Estimates from a network trained on simulations (not simulated directly)

When a-As₃₅Sb₂₁Se₄₄ is calculated with ML-hybrid DFT (HSE06) (remark: a learned potential made the glass), the estimated electronic gap not counting tail states is 1.82 eV.
When amorphous 87SiO₂·13TiO₂ is calculated with ML-DFT (r2SCAN) (remark: a learned potential made the glass), the estimated band gap (tail states included) is 4.00 eV.
When a-Ge₂₄S₁₁Sb₃₆Se₂₉ is calculated with ML-r2SCAN+D3 (remark: a learned potential made the glass), the estimated electronic gap not counting tail states is 1.23 eV.
When a-Al₂O₃-Ta₂O₅ (28 mol% Ta₂O₅, balance Al₂O₃) is calculated with ML-DFT (r2SCAN) (remark: a learned potential made the glass), the estimated band gap (tail states included) is 3.90 eV.
We ran ML-hybrid DFT (HSE06) on a-Ga₄Ge₂₂Se₅₂Si₈Te₁₄ (remark: a learned potential made the glass) and found that its estimated electronic gap not counting tail states is 1.96 eV.
We ran ML-r2SCAN+D3 on a-As₂₆Te₇₄ (remark: a learned potential made the glass) and found that its estimated electronic gap not counting tail states is 0.91 eV.
When a-Si₀.₅₅Sr₀.₄₅OxNy (N/(N+O) = 0.29) is calculated with ML-DFT (r2SCAN) (remark: a learned potential made the glass), the estimated band gap (tail states included) is 3.10 eV.
When amorphous Si66Sc28Y6 oxide is calculated with ML-DFT (r2SCAN) (remark: a learned potential made the glass), the estimated band gap (tail states included) is 4.40 eV.
When a-Mg₀.₄Si₀.₃₈Ta₀.₂₂OxNy (N/(N+O) = 0.23) is calculated with ML-DFT (r2SCAN) (remark: a learned potential made the glass), the estimated band gap (tail states included) is 3.06 eV.
When a-Ga₂₅S₃₅Se₄₀ is calculated with ML-hybrid DFT (HSE06) (remark: a learned potential made the glass), the estimated electronic gap not counting tail states is 1.99 eV.
When a-Al₂O₃-SiO₂ (37.9 mol% Al₂O₃, balance SiO₂) is calculated with ML-DFT (r2SCAN) (remark: a learned potential made the glass), the estimated band gap (tail states included) is 4.50 eV.
When a-Al₁₁As₁₀Ge₂₇Se₅₂ is calculated with ML-hybrid DFT (HSE06) (remark: a learned potential made the glass), the estimated electronic gap not counting tail states is 2.16 eV.